Formula  Space group  System  Functional  Remark  Result
β-In0.25Ga1.75O3/β-AlIn0.5Ga0.5O3 on β-Sc2O3(−201)  -  -  an ML model of a dielectric-dependent hybrid+SOC  this method failed a lab check  conduction band offset Ec(β-AlIn0.5Ga0.5O3) − Ec(β-In0.25Ga1.75O3) 0.33 eV
trigonal Li2SrSiO4  P3121, No. 152  -  ML-r2SCAN  without LO-TO splitting  maximum zone-center phonon frequency (no LO-TO splitting) 942 1/cm
orthorhombic RbErCdTe3  Cmcm, No. 63  -  ML-r²SCAN+rVV10  -  bulk modulus B0 22.9 GPa
rhombohedral Fr4Ca2ZnHgSb4  R3m, No. 160  -  ML-r²SCAN+rVV10  without LO-TO splitting  maximum zone-center phonon frequency (no LO-TO splitting) 204 1/cm
hexagonal LiNbS2  P63/mmc, No. 194  (11-22) surface, from the bulk band edges  ML-r²SCAN+rVV10  -  VBM depth below vacuum 4.10 eV
orthorhombic BaSr3Co8Au12  Pmmn, No. 59  -  ML-r2SCAN  -  plasma frequency ωp 2.91 eV
Ni(111) coating on MoB2(01−12)  -  -  ML-r²SCAN+rVV10  this method failed a lab check  work of separation W_sep 3.97 J/m²
cubic Pt  Fm-3m, No. 225  dilute solid solution of vanadium  ML-r2SCAN  -  solution energy relative to the elemental solute -2.62 eV
orthorhombic LaAlB  Cmmm, No. 65  -  ML-r2SCAN  -  enthalpy of formation -0.39 eV/atom
monoclinic LaAc(BO3)2  C2/c, No. 15  (131) surface, from the bulk band edges  ML-HSE06  -  VBM depth below vacuum 6.92 eV
TiPuO4  P2/c  (11-1) surface, from the bulk band edges  ML-HSE06  -  VBM depth below vacuum 7.29 eV
InxAl1−xSb (x = 0.3125)/In0.4375Al0.375Ga0.1875Sb on a (001) InAs substrate  -  -  ML-HSE06+SOC  this method failed a lab check  conduction band offset Ec(In0.4375Al0.375Ga0.1875Sb) − Ec(In0.3125Al0.6875Sb) -0.17 eV
cubic RuGe  P213, No. 198  Al substitutional on Ge (Al(Ge)), at the defect's most favorable μ limit  ML-r²SCAN with HSE06 band edges  further charges may be stable  E_form (EF at midgap) 0.22 eV
F-43m CdS(110) on P4/nmm BiOCl(001)  -  -  ML-r²SCAN+rVV10 with HSE06 band edges  -  valence band offset Ev(CdS) − Ev(BiOCl) 1.81 eV
hexagonal Sc30Mn2Co25Si3  P-62m, No. 189  -  ML-r2SCAN  -  plasma frequency ωp 1.80 eV
BaSr2As2  P-3  -  ML-HSE06  -  high-frequency relative permittivity 6.64
a-Hf0.88Zn0.12O1.88  -  -  ML-r²SCAN+rVV10  a learned potential made the glass  formation energy per atom -3.55 eV/atom
K(110) coating on quartz-structured SiO2(0001)  -  -  ML-r²SCAN+rVV10  this method failed a lab check  work of separation W_sep 0.19 J/m²
monoclinic Ca3CdBeAs2S2  P2/m, No. 10  neutral vacant S site (Va(S)), S-rich chemical potentials  ML-r²SCAN+rVV10  -  defect formation energy 5.50 eV
cubic Y2Al6Hf  Pm-3m, No. 221  -  ML-r2SCAN  -  plasma frequency ωp 4.51 eV
monoclinic Ca2RuIrO6  C2/m, No. 12  interchange of one Ir atom and one Ru atom, charge: 0  ML-r2SCAN  -  antisite pair formation energy (nearby sites) -0.06 eV
amorphous Al69Zr16B15 oxide  -  -  ML-r2SCAN  a learned potential made the glass  εs 9.9
V2C/AlAs(110) interface  -  -  ML-r2SCAN  -  interface energy 1.74 J/m²
tetragonal NH4Sb4F13  I-4, No. 82  T = 300 K  ML-r2SCAN  -  κL (isotopically pure) 0.69 W m-1 K-1
Ag3AsSe4  Pmn21  Ge on As's site  ML-HSE06  further charges may be stable  trap level Et − Ev (0/-1) 0.07 eV
1L-BiOI contacted by Ti3C2Cl2  -  -  ML-r²SCAN+rVV10 with HSE06 band edges  this method failed a lab check  electron Schottky barrier -0.11 eV
cubic NiGeW3O12  P213, No. 198  (100) surface  an ML model of the study of adsorption in HSE06+D4 (starting from r²SCAN's structures)  -  HSE06-D4 adsorption energy of OH 1.30 eV
Y5B2  Pmm2  B migration by the vacancy mechanism, path: the easiest  ML-r²SCAN on a learned potential's paths  -  activation barrier for hopping 1.84 eV
hexagonal La2Ta3Nb3O18  P-6, No. 174  -  ML-r2SCAN  -  enthalpy of formation -3.18 eV/atom
monoclinic CaAsGe2  C2/m, No. 12  -  ML-HSE06  -  predicted electronic band gap 0.00 eV
amorphous Al50Si26La24 oxide  -  -  ML-r²SCAN+rVV10  a learned potential made the glass  Young's modulus (Y) 95 GPa
β-Al0.25In0.5Ga1.25O3/β-(AlxGa1−x)2O3 (x = 0.75) on a (010) β-Ga2O3 substrate  -  -  an ML model of a dielectric-dependent hybrid+SOC  this method failed a lab check  conduction band offset Ec(β-Al1.5Ga0.5O3) − Ec(β-Al0.25In0.5Ga1.25O3) 1.77 eV